Learned estimates of DFT results for known or invented materials (not simulated directly).

When amorphous (P₂O₅)₀.₆₅₃(SiO₂)₀.₃₄₇ is calculated with ML-r2SCAN+rVV10 (remark: a learned potential made the glass), the density (d) is 2.5 g cm⁻³.
We ran ML-r2SCAN+rVV10 on amorphous Y₀.₈₂W₀.₁₈O₁.₄₉N₀.₁₈ (remark: a learned potential made the glass) and found that its density (d) is 5.7 g cm⁻³.
When amorphous Si69Ba18Sc8B5 oxynitride with 45% N is calculated with ML-r2SCAN+rVV10 (remark: a learned potential made the glass), the density (d) is 3.4 g cm⁻³.
When amorphous Al₁₄Sn₁₄Te₇₂ (at.%) is calculated with ML-r2SCAN+rVV10 (remark: a learned potential made the glass), the density (d) is 5.5 g cm⁻³.
We ran ML-r2SCAN on amorphous Ni₄₆Hf₂₈Ti₂₆ (at.%) (remark: a learned potential made the glass) and found that its density (d) is 9.8 g cm⁻³.
We ran ML-r2SCAN+rVV10 on amorphous Ge₁₈Sb₆₂Se₂₀ (at.%) (remark: a learned potential made the glass) and found that its density (d) is 5.8 g cm⁻³.
We ran ML-r2SCAN+rVV10 on amorphous Ti₀.₅₈La₀.₄₂O₀.₄₆N₀.₈₉ (remark: a learned potential made the glass) and found that its density (d) is 5.2 g cm⁻³.
When amorphous Ta₆₉B₃₁ (at.%) is calculated with ML-r2SCAN (remark: a learned potential made the glass), the density (d) is 14.7 g cm⁻³.
When amorphous Ge30Te55S15 is calculated with ML-r2SCAN+rVV10 (remark: a learned potential made the glass), the density (d) is 4.9 g cm⁻³.
We ran ML-r2SCAN+rVV10 on amorphous Si76Ag24 oxide (remark: a learned potential made the glass) and found that its density (d) is 3.1 g cm⁻³.
When amorphous As₂₁Sb₁₀Te₄₆Se₂₃ (at.%) is calculated with ML-r2SCAN+rVV10 (remark: a learned potential made the glass), the density (d) is 5.3 g cm⁻³.
We ran ML-r2SCAN+rVV10 on amorphous Ga5Se57Te38 (remark: a learned potential made the glass) and found that its density (d) is 5.0 g cm⁻³.
When amorphous Ni₅₅Nb₁₂Ge₃₃ (at.%) is calculated with ML-r2SCAN (remark: a learned potential made the glass), the density (d) is 8.4 g cm⁻³.
We ran ML-r2SCAN+rVV10 on amorphous HfO₂–SiO₂–GeO₂ (79 mol% HfO₂, 15 mol% SiO₂, 6 mol% GeO₂) (remark: a learned potential made the glass) and found that its density (d) is 8.1 g cm⁻³.
We ran ML-r2SCAN+rVV10 on amorphous (ZrO₂)₀.₅₇(SiO₂)₀.₂₃(MgO)₀.₂ (remark: a learned potential made the glass) and found that its density (d) is 4.4 g cm⁻³.
When amorphous Ge₁₀Si₁₉Sb₂₂Se₄₉ (at.%) is calculated with ML-r2SCAN+rVV10 (remark: a learned potential made the glass), the density (d) is 4.3 g cm⁻³.
We ran ML-r2SCAN on amorphous Fe71Bi11W11B7 (remark: a learned potential made the glass) and found that its density (d) is 9.7 g cm⁻³.
We ran ML-r2SCAN on amorphous Mn49P15Sc26Ti10 (remark: a learned potential made the glass) and found that its density (d) is 4.6 g cm⁻³.
When amorphous Ti₂₁Se₇₉ (at.%) is calculated with ML-r2SCAN+rVV10 (remark: a learned potential made the glass), the density (d) is 4.3 g cm⁻³.
When amorphous (BaO)₀.₅(Al₂O₃)₀.₁₉(ZrO₂)₀.₃₁ is calculated with ML-r2SCAN+rVV10 (remark: a learned potential made the glass), the density (d) is 4.7 g cm⁻³.
We ran ML-r2SCAN+rVV10 on amorphous Si70Zr20B10 oxide (remark: a learned potential made the glass) and found that its density (d) is 2.7 g cm⁻³.
When amorphous Al₃₀Sb₂₂Se₄₈ (at.%) is calculated with ML-r2SCAN+rVV10 (remark: a learned potential made the glass), the density (d) is 4.4 g cm⁻³.
We ran ML-r2SCAN on amorphous Ni71B21Ta8 (remark: a learned potential made the glass) and found that its density (d) is 9.6 g cm⁻³.
We ran ML-r2SCAN+rVV10 on amorphous Ge₃₉Sb₂₆S₃₅ (at.%) (remark: a learned potential made the glass) and found that its density (d) is 4.5 g cm⁻³.